Surrogate-model predictions

crystal; method; work per unit area to separate the interface into two free surfaces [J/m^2]
Pnma Sr₂Si(001)/Pna2₁ MgGeN₂(010) interface; estimated r²SCAN+rVV10; 1.51
Fm3̄m Na₂Se(111)/F4̄3m ZnTe(110) interface; estimated r²SCAN+rVV10; 0.22